Neither calculated nor measured, every value below is a machine-learned model's estimate of what the named method would find. Some random noise has been added.

Estimated interfacial segregation energy (energy at the preferred interface site, taking the semiconductor interior as zero) for one tellurium atom in place of a host Si atom at the interface between V3Ir and Si(001) (remark: an idealized interface) (estimated r²SCAN): -2.4 eV.
The estimated r²SCAN value of the segregation energy (dopant energy at the best interface site minus that inside the semiconductor) for the RhSi/SiGe(001) heterointerface hosting an extra vanadium atom between lattice sites (remark: an idealized interface) is -1.67 eV.
Next is an extra niobium atom between lattice sites at an interface site in the Os/SiGe(001) stack (remark: an idealized interface), where estimated r²SCAN puts the energy of segregation (dopant at the optimal interface site minus dopant in the semiconductor) at -2.2 eV.
Turning to a single magnesium atom replacing Si sitting between the GdSi2 (ThSi2 type) film and the Si(001) surface (remark: an idealized interface), the estimated r²SCAN interfacial segregation energy (energy at the preferred interface site, taking the semiconductor interior as zero) amounts to -2.64 eV.
[estimated r²SCAN] The bulk-to-interface segregation energy for zinc on a host lattice site at the junction of CaPb3 and Si(001) (remark: an idealized interface) is about -1.7 eV.
